Q: What does ML-r²SCAN+rVV10 give for Ba2Na5SrAg3Bi4 (space group R-3m)?
A: The CBM effective mass is 0.206 m₀.